# A fitted model's guesses for known or invented materials (not first-principles results)

ML-HSE06 predicts that NaRhP2O7 in P21 has an estimated VBM–CBM gap of 3.6 eV.